Estimated by a model fitted to DFT

At the ML-DFT (r2SCAN) level, Y migration by the vacancy mechanism in BN (F-43m) (zinc-blende, on B's site, paired with a vacancy of B, charge -3) shows a migration barrier of 3.73 eV.
According to surrogate DFT (r2SCAN), diffusion of interstitial chromium in bulk 2H-Se2W (P6_3/mmc, hexagonal) (charge state +1) has a migration barrier of 0.87 eV.
At the surrogate DFT (r2SCAN) level, diffusion of oxygen-site arsenic via oxygen vacancies in corundum Al2O3 (R-3c, rhombohedral) (charge state +1) shows a migration barrier of 2.89 eV.
According to ML-estimated DFT (r2SCAN), diffusion of interstitial gallium in diamond-cubic Si (Fd-3m, cubic) (charge state 0) has a migration barrier of 1.16 eV.
At the surrogate DFT (r2SCAN) level, diffusion of interstitial carbon in garnet Al5O12Y3 (Ia-3d, cubic) (charge state 0) shows a migration barrier of 1.32 eV.
According to ML-predicted DFT (r2SCAN), diffusion of interstitial niobium in rhombohedral AlLaO3 (R-3c, rhombohedral) (charge state +1) has a migration barrier of 1.42 eV.
At the surrogate DFT (r2SCAN) level, P migration by the vacancy mechanism in Co (P63/mmc) (hcp, on Co's site, paired with a vacancy of Co) shows a migration barrier of 0.83 eV.
According to surrogate DFT (r2SCAN), Li migration by the interstitial mechanism in ZnS (F-43m) (zinc-blende, charge +1) has a migration barrier of 0.58 eV.